Approximate values from a learned model for known or invented materials (not simulated directly)

[ML-r²SCAN+rVV10] Ge3PbS22Sn11 (P1): minimum phonon thermal conductivity = 0.452 W/m-K
[ML-r2SCAN] CaHf2O10Sr3V2 (P4/m): estimated band gap in the presence of spin-orbit coupling = 0.90 eV
[ML-r2SCAN] Y3La8In (R3m): interband ε2 at 1.5 eV = 33.1
[ML-r2SCAN] Ca5Sn6Y (Immm): reflection dip wavelength λ_dip = 462 nm
[ML-r2SCAN] Ga2Ta (Cmcm), (010) face: mean in-plane tensile surface stress = 2.66 N/m
[ML-r²SCAN with HSE06 band edges] TeSeO4 (Cc), N on Te's site, in the growth that favours it most (remark: further charges may be stable): formation energy E_f of the defect with charge -1 for a Fermi level at the top of the valence band = 5.28 eV
[ML-r²SCAN+rVV10] TiMn2Sb2Se8 (P4/nmm): saturation magnetisation μ_0M_s = 0.296 T
[ML-r2SCAN] Ca2LiPt (P21/m): longitudinal speed of sound = 3.54 km s⁻¹
[ML-r2SCAN] Ti5Fe4Ru (P4/mmm): absorption cross section per unit volume of a small sphere in water from 400 to 700 nm = 6.72 μm²/μm³
[ML-r2SCAN] B12CaY (P4/mmm): Pugh's ratio B/G = 1.69
[ML-r2SCAN] Al5Mn5Pd8SSe (R-3m): interband ε2 at 0.5 eV = 62
[ML-r2SCAN] C3CrMnTa2 (Cm): minimum unscreened plasma frequency = 1.76 eV